ML estimates for real and hypothetical materials (not calculations)

With ML-r2SCAN meta-GGA, we obtain for Ba2AuSn2 (space group C2/m, monoclinic) an E_f of -0.8 eV atom⁻¹.

With ML-r2SCAN+rVV10, we obtain for Rb2Sn2SbAs (space group C2/c, monoclinic) an E_f of -0.4 eV atom⁻¹.